# Machine-learning estimates for real and hypothetical materials (not calculations)

ML-r2SCAN+rVV10 run on Li2InAlTe2Se2 in C2, (11-1) surface finished: surface energy per unit area = 0.5 J/m2